# Machine-learning estimates for known or invented materials

Calculations on amorphous Zr40Si31Ca29 oxide with ML-r2SCAN+rVV10 (remark: a learned potential made the glass) yield a Young's modulus of 92 GPa.
Calculations on amorphous Ga17Ge32Se51 with ML-r2SCAN+rVV10 (remark: a learned potential made the glass) yield a Young's modulus of 35 GPa.
Calculations on amorphous As30Te35Si17Ge18 with ML-r2SCAN+rVV10 (remark: a learned potential made the glass) yield a Young's modulus of 27 GPa.
Calculations on non-crystalline Sr-doped SiO2 (18 cation % Sr) with ML-r2SCAN+rVV10 (remark: a learned potential made the glass) yield a Young's modulus of 62 GPa.
With ML-r2SCAN+rVV10, we obtain for amorphous Ta64Sr36 oxide (remark: a learned potential made the glass) a Young's modulus of 72 GPa.
With ML-r2SCAN+rVV10, we obtain for non-crystalline Al/Ti-doped TeO2 (11 cation % Al and 2 cation % Ti) (remark: a learned potential made the glass) a Young's modulus of 47 GPa.
Calculations on non-crystalline tin-phosphorus-selenium (7 at.% Sn, 40 at.% P and 53 at.% Se) with ML-r2SCAN+rVV10 (remark: a learned potential made the glass) yield a Young's modulus of 18 GPa.
Calculations on non-crystalline arsenic-phosphorus-tellurium (31 at.% As, 15 at.% P and 54 at.% Te) with ML-r2SCAN+rVV10 (remark: a learned potential made the glass) yield a Young's modulus of 21 GPa.
Calculations on non-crystalline Zr20.2Nb14.7O41N24.1 with ML-r2SCAN+rVV10 (remark: a learned potential made the glass) yield a Young's modulus of 142 GPa.
With ML-r2SCAN+rVV10, we obtain for non-crystalline nickel-silicon-nitrogen-hydrogen (28 at.% Ni, 48 at.% Si, 20 at.% N and 4 at.% H, 2.497 g/cm3) (remark: a learned potential made the glass) a Young's modulus of 150 GPa.
Calculations on non-crystalline germanium-antimony-selenium (41 at.% Ge, 5 at.% Sb and 54 at.% Se) with ML-r2SCAN+rVV10 (remark: a learned potential made the glass) yield a Young's modulus of 26 GPa.
With ML-r2SCAN+rVV10, we obtain for amorphous In30Ta28Si25N17 oxide (remark: a learned potential made the glass) a Young's modulus of 82 GPa.
With ML-r2SCAN+rVV10, we obtain for non-crystalline germanium-antimony-selenium-sulfur (14 at.% Ge, 29 at.% Sb, 52 at.% Se and 5 at.% S) (remark: a learned potential made the glass) a Young's modulus of 19 GPa.
Calculations on amorphous zirconium-niobium-phosphorus (69 at.% Zr, 20 at.% Nb and 11 at.% P) with ML-r²SCAN (remark: a learned potential made the glass; the modulus is about 15% above a fully relaxed glass's) yield a Young's modulus of 90 GPa.
Calculations on non-crystalline Ti14.5Si13.1La6.9O65.5 with ML-r2SCAN+rVV10 (remark: a learned potential made the glass) yield a Young's modulus of 86 GPa.
With ML-r2SCAN+rVV10, we obtain for non-crystalline Al16.6Si10.5Hf9O63.9 (remark: a learned potential made the glass) a Young's modulus of 117 GPa.
Calculations on non-crystalline titanium-silicon-sulfur (9 at.% Ti, 44 at.% Si and 47 at.% S) with ML-r2SCAN+rVV10 (remark: a learned potential made the glass) yield a Young's modulus of 37 GPa.
Calculations on non-crystalline Y34.1Sc11.4O27.3N27.3 with ML-r2SCAN+rVV10 (remark: a learned potential made the glass) yield a Young's modulus of 110 GPa.
With ML-r2SCAN+rVV10, we obtain for non-crystalline La-doped WO3 (18 cation % La) (remark: a learned potential made the glass) a Young's modulus of 38 GPa.
Calculations on amorphous Al38P30Cr25Si7 oxide with ML-r2SCAN+rVV10 (remark: a learned potential made the glass) yield a Young's modulus of 71 GPa.
Calculations on amorphous nickel-niobium-aluminum (56 at.% Ni, 31 at.% Nb and 13 at.% Al) with ML-r²SCAN (remark: a learned potential made the glass; the modulus is about 15% above a fully relaxed glass's) yield a Young's modulus of 137 GPa.
Calculations on non-crystalline germanium-silicon-antimony (25 at.% Ge, 31 at.% Si and 44 at.% Sb) with ML-r2SCAN+rVV10 (remark: a learned potential made the glass) yield a Young's modulus of 56 GPa.
Calculations on non-crystalline Si22.7B18.6O29.3N29.3 with ML-r2SCAN+rVV10 (remark: a learned potential made the glass) yield a Young's modulus of 113 GPa.
Calculations on non-crystalline Si0.613N0.387:H (38 at.% H, 1.639 g/cm3) with ML-r2SCAN+rVV10 (remark: a learned potential made the glass) yield a Young's modulus of 42 GPa.
Calculations on non-crystalline germanium-arsenic-sulfur (3 at.% Ge, 62 at.% As and 35 at.% S) with ML-r2SCAN+rVV10 (remark: a learned potential made the glass) yield a Young's modulus of 19 GPa.
With ML-r²SCAN, we obtain for amorphous cobalt-tantalum-boron (76 at.% Co, 10 at.% Ta and 14 at.% B) (remark: a learned potential made the glass; the modulus is about 15% above a fully relaxed glass's) a Young's modulus of 175 GPa.
With ML-r2SCAN+rVV10, we obtain for non-crystalline In15Sn13.1B9.3O62.6 (remark: a learned potential made the glass) a Young's modulus of 105 GPa.
With ML-r2SCAN+rVV10, we obtain for amorphous Ti65Sr16Al10Fe9 oxide (remark: a learned potential made the glass) a Young's modulus of 104 GPa.
Calculations on amorphous Co82Sr13Si5 with ML-r²SCAN (remark: a learned potential made the glass; the modulus is about 15% above a fully relaxed glass's) yield a Young's modulus of 87 GPa.
With ML-r2SCAN+rVV10, we obtain for amorphous Y59H19Al12Hf10 oxide (remark: a learned potential made the glass) a Young's modulus of 113 GPa.
Calculations on amorphous iron-titanium-phosphorus (60 at.% Fe, 23 at.% Ti and 17 at.% P) with ML-r²SCAN (remark: a learned potential made the glass; the modulus is about 15% above a fully relaxed glass's) yield a Young's modulus of 143 GPa.
With ML-r2SCAN+rVV10, we obtain for non-crystalline indium-germanium-silicon-selenium (14 at.% In, 4 at.% Ge, 28 at.% Si and 54 at.% Se) (remark: a learned potential made the glass) a Young's modulus of 26 GPa.